Estimates for ideal, clean interfaces

estimated r2SCAN+rVV10 run on film of Ti2GaN (0001) [P63/mmc] on LaPb3 (111) [Pm-3m] finished: W_sep = 2.8 J/m^2
estimated r2SCAN+rVV10 run on film of TaB (010) [Cmcm] on W (111) [Im-3m] finished: W_sep = 5.5 J/m^2
estimated r2SCAN+rVV10 run on film of Ba3MgNb2O9 (11-20) [P-3m1] on Pb3O4 (100) [Pbam] finished: W_sep = 1.5 J/m^2
estimated r2SCAN+rVV10 run on film of Sn (101) [I41/amd] on ScAl3 (111) [Pm-3m] finished: W_sep = 1.6 J/m^2
estimated r2SCAN+rVV10 run on Pm-3n V3Ge(110) on Fm-3m RbCl(100) (remark: this method failed a lab check: work of separation) finished: W_sep = 0.6 J/m^2
estimated r2SCAN+rVV10 run on film of MgCN2 (11-20) [R-3m] on AgTcO4 (101) [I41/a] finished: W_sep = 0.8 J/m^2
estimated r2SCAN+rVV10 run on P-43m Cu3VS4(110) on Pnma NaMgF3(001) finished: W_sep = 0.6 J/m^2
estimated r2SCAN+rVV10 run on film of TiRu (110) [Pm-3m] on GeSe (001) [Pnma] (remark: this method failed a lab check: work of separation) finished: W_sep = 2.5 J/m^2
estimated r2SCAN+rVV10 run on film of GaN (110) [F-43m] on SrMg2As2 (10-11) [P-3m1] finished: W_sep = 1 J/m^2
estimated r2SCAN+rVV10 run on film of KPrO2 (0001) [R-3m] on CaO2H2 (0001) [P-3m1] finished: W_sep = 0.5 J/m^2
estimated r2SCAN+rVV10 run on film of TmIn3 (110) [Pm-3m] on Mg (0001) [P63/mmc] finished: W_sep = 1.4 J/m^2
estimated r2SCAN+rVV10 run on I4/mmm NbPd3(112) on Pnma NdGaO3(110) (remark: this method failed a lab check: work of separation) finished: W_sep = 2.2 J/m^2
estimated r2SCAN+rVV10 run on I4/mcm AgAuF4(110) on I-42d ZnGeP2(110) finished: W_sep = 1.2 J/m^2
estimated r2SCAN+rVV10 run on I4/mcm V5Si3(110) on Pm-3m MgAu(111) finished: W_sep = 2.7 J/m^2
estimated r2SCAN+rVV10 run on film of YSi (010) [Cmcm] on LaAsTe (001) [Pnma] (remark: this method failed a lab check: work of separation) finished: W_sep = 1.4 J/m^2
estimated r2SCAN+rVV10 run on film of Ta2Se (001) [P4/nmm] on MgCu2 (111) [Fd-3m] finished: W_sep = 1 J/m^2